Compound, Symmetry, Theory, Predicted bandgap energy [eV]
LiCdInSe3, Cm, ML-G0W0 with spin-orbit coupling, 2.28